# Properties predicted by machine learning

Compound  Space group  System  Theory  Remark  Formation energy E_f of the defect with charge -1 for a Fermi level at the top of the valence band [eV]
Ag2HgSnTe3S  Cm  Sr substitutional on Hg, growth conditions most conducive to defect formation  ML-r²SCAN+rVV10 with HSE06 band edges  further charges may be stable  2.63
ordered Cd0.2Zn0.8Te0.8S0.2  Imm2  P substitutional on S, growth conditions most conducive to defect formation  ML-r²SCAN+rVV10 with HSE06 band edges  further charges may be stable  1.13
Cu2ZnInS4  Pc  S vacancy, in the growth that favours it most  ML-r²SCAN with HSE06 band edges  further charges may be stable  2.79
orthorhombic aluminum molybdate  -  H interstitial defect, growth conditions most conducive to defect formation  ML-r²SCAN with HSE06 band edges  further charges may be stable  6.74
BaLaVSe5  P3221  S substitutional on Se, growth conditions most conducive to defect formation  ML-r²SCAN with HSE06 band edges  further charges may be stable  1.79
strontium orthogermanate  Pna21  C substitutional on O, growth conditions most conducive to defect formation  ML-r²SCAN with HSE06 band edges  further charges may be stable  7.71
Ga5As3S3  Pmm2  Sn substitutional on Ga, growth conditions most conducive to defect formation  ML-r²SCAN with HSE06 band edges  further charges may be stable  2.68
Rb2AgTaS4  Fddd  Ta-on-Ag antisite, growth conditions most conducive to defect formation  ML-r²SCAN+rVV10 with HSE06 band edges  further charges may be stable  6.19